Calculated results with some random noise added

Calculations on an Y$_{Hf}$-In$_{Hf}$ pair in monoclinic hafnium oxide in P2$_1$/c with approximate HSE yield an E$_b$ (positive if bound) for In$_{Hf}$[-] + Y$_{Hf}$[-] -> (In$_{Hf}$-Y$_{Hf}$)[2-] of 0 eV. With approximate HSE, we obtain for a H$_{i}$-Al$_{Zn}$ pair in B4 zinc oxide an E$_b$ (positive if bound) for neutral pair from neutral constituents of -0.89 eV. Calculations on a H$_{i}$-H$_{i}$ pair in 4H-silicon carbide with approximate HSE yield an E$_b$ (positive if bound) for H$_{i}$[+] + H$_{i}$[+] -> (H$_{i}$-H$_{i}$)[2+] of -0.02 eV. Calculations on a Vac$_{O}$-N$_{O}$ pair in HZO (HfZrO$_4$) in Pc (atomically ordered alloy) with approximate HSE (remark: a level of N_O–v_O may be missing) yield an E$_b$ (positive if bound) for N$_{O}$[-] + Vac$_{O}$[0] -> (N$_{O}$-Vac$_{O}$)[-] of 0.06 eV. Calculations on N on O's site next to W on In's site in bixbyite In2O3 in Ia-3 with approximate HSE yield an E$_b$ (positive if bound) for neutral pair from neutral constituents of 2.66 eV. With approximate HSE, we obtain for a Ti$_{Zr}$-Ga$_{Zr}$ pair in baddeleyite (zirconia) an E$_b$ (positive if bound) for neutral pair from neutral constituents of 0.27 eV. Calculations on Ge on Ga's site next to a vacancy of Ga in beta-Ga2O3 in C2/m with approximate HSE (remark: v_Ga can rearrange into a lower defect) yield an E$_b$ (positive if bound) for Fermi level at the conduction band minimum of 1.81 eV. Calculations on a H$_{i}$-In$_{Si}$ pair in diamond cubic silicon in Fd$\bar{3}$m with approximate HSE yield an E$_b$ (positive if bound) for Fermi level at the conduction band minimum of -0.01 eV.